Ti3TaC4 (space group I4/mmm)
functional: ML-r²SCAN
formation energy: -0.96 eV per atom

Al2LiSbTe2 (space group I-4m2)
functional: ML-r2SCAN+rVV10
formation energy: -0.61 eV per atom

TaIrPtAu intermetallic (space group I-4m2)
functional: ML-r²SCAN
formation energy: -0.51 eV per atom

Mo6Sn7Cu8DyO26 (space group P-4)
functional: ML-r2SCAN+U
formation energy: -1.59 eV per atom

In2GaNpCl6 (indium gallium neptunium chloride) (space group Cmm2)
functional: ML-r2SCAN+rVV10
formation energy: -1.53 eV per atom

PtAg5NiThBa7 (space group P-3m1)
functional: ML-r²SCAN
formation energy: -0.24 eV per atom

Sn5Ga4CaSrBa11 (space group Fm-3m)
functional: ML-r²SCAN
formation energy: -0.61 eV per atom

Tb3GdGe3Pd9 (space group Pnma)
functional: ML-r²SCAN
formation energy: -0.92 eV per atom

Cs2Se2O5 (space group Cm)
functional: ML-r2SCAN+rVV10
formation energy: -1.39 eV per atom

Y3Pd4Zn4 intermetallic (space group Immm)
functional: ML-r²SCAN
formation energy: -0.71 eV per atom

Sr2Rh3Zn (space group R-3m)
functional: ML-r²SCAN
formation energy: -0.35 eV per atom

ScMg3Cu4 intermetallic (space group P4/mmm)
functional: ML-r²SCAN
formation energy: -0.12 eV per atom